Calculated results with some random noise added

approximate HSE06 predicts that C at a site normally held by Al as a nearest neighbour of Ti at a site normally held by Al in α-Al2O3 (remark: C_Al–Ti_Al(-3) has rearranged away from the named sites; C_Al–Ti_Al(-4) has rearranged away from the named sites; the host may rearrange around C_Al–Ti_Al(-4)) has a -3/-4 thermodynamic level (from VBM) of 6.07 eV.
approximate HSE06 gives the As_N substitutional defect in the first coordination shell of B at a site normally held by Ga in wurtzite GaN (P63mc) a ε(+1/0) above the valence band maximum of 0.32 eV.